# ML estimates

[ML-r2SCAN with HSE06 band edges] WSiO5 (C2/c), Sb on W's site, in the growth that favours it most (remark: further charges may be stable): charge-state +2 formation energy (EF at the VB maximum) = 0.55 eV
[ML-DFT-r2SCAN] Al3 Fe4 Ge4 Hf2 Si2 (Pmma): DOS at the Fermi level = 0.299 per eV per atom
[ML-DFT-r2SCAN] ordered Ga0.75Al0.25N (Cm): ν of the strongest IR band = 550 cm⁻¹
[ML-r2SCAN+U] F6 O1 Pb2 V1 (C2/c): B/G = 2.72
[ML-r2SCAN+U and HSE06] B1 O6 Sn2 W1 (C2/m): birefringence δ = 0.258
[ML-DFT-r2SCAN] Tl2CuAsO4 (P21/c): E_coh = 3.84 eV atom⁻¹
[ML-DFT-r2SCAN] AuPd2Se2 (Ibam): unscreened Drude plasma frequency ħω_p = 3.48 eV
[ML-DFT-r2SCAN] B2 Co2 Ga1 (Cmmm): largest local spin moment inside an integration sphere = 0.70 μ_B
[ML-DFT-r2SCAN] Fe1 Nb1 V1 (Amm2): figure of merit ρ0λ = 27.2 ×10⁻¹⁶ Ω m²
[ML-r2SCAN+rVV10] Ga1 Sb1 Sn4 (P6_3mc): Poisson's ratio (μ) = 0.270
[ML-r2SCAN+rVV10 shifted to the HSE06 gap] C8H8Cu2N8 (P2_1/c): optical birefringence (λ → ∞) = 0.28
[ML-r2SCAN+rVV10] As2 Ge1 La12 P1 Si2 (P4/mmm): ε1 at 633 nm = -1.6
[ML-r2SCAN+rVV10] Si7H7NO5Np (P-1), (001) surface: predicted Eg,surf = 1.39 eV
[ML-r2SCAN + SOC] Hf7H8N6O2S (P-1): energy separation of the spin-split valence bands = 0.00 meV
[ML-DFT-r2SCAN] Ac2TeSF2 (P-3m1): r2SCAN band gap without spin-orbit coupling = 1.86 eV
[ML-r2SCAN+U] Fe2MoO6 (P21/c), neutral O vacancy: change in net magnetic moment per vacancy = 0.352 μ_B